monoclinic ScAl3N4 (010) [wurtzite (11-20)] deposited on cubic ZrN (100) was studied in ML-r2SCAN+rVV10 (remark: this method failed a lab check), where its work of separation equals 2.03 J/m².